Machine-learning estimates, not calculations

- Hf0.5Zr0.5O2 in hafnia's polar orthorhombic form, with Hf and Zr in alternate (001) planes, Si on O's site next to Sr on Hf's site: estimated HSE06 (remark: shallow levels aren't counted) -3/-4 thermodynamic level below the CBM 1.55 eV
- alpha-Al2O3 (R-3c), As_Al substitutional defect immediately neighbouring Zn substituting for Al: estimated HSE06 binding energy (attraction positive) for As_Al(-2) + Zn_Al(-1) → As_Al–Zn_Al(-3) -0.63 eV